A fitted model's guesses for real and hypothetical materials (not simulated directly):

We ran ML-r²SCAN+rVV10 on RbSrLaBr6 (P-31c) and found that its energy of cohesion is 4.0 eV per atom.

When Pd$_5$InSi (P4/mmm) is calculated with ML-r²SCAN, the energy of cohesion is 4.5 eV per atom.

When Cs(O$_2$)$_2$Cl (Cm) is calculated with ML-r²SCAN, the energy of cohesion is 2.7 eV per atom.

When La3AlSe2 (Immm) is calculated with ML-r²SCAN+rVV10, the energy of cohesion is 5.2 eV per atom.

We ran ML-r²SCAN on RbSc$_3$TaWO$_{10}$ (Ima2) and found that its energy of cohesion is 6.7 eV per atom.

We ran ML-r²SCAN on Rh8Si (Cmcm) and found that its energy of cohesion is 5.6 eV per atom.

When Mg$_3$Rh$_2$GaIn$_3$ (P$\bar{6}$2m) is calculated with ML-r²SCAN, the energy of cohesion is 3.3 eV per atom.

We ran ML-r²SCAN on K2Lu3TlNi6Se12 (P-1) and found that its energy of cohesion is 4.2 eV per atom.